TlCrWO<sub>6</sub> (space group P312) was studied in ML-r²SCAN+U, where its effective mass of electrons along the crystallographic c axis equals 0.77 m₀.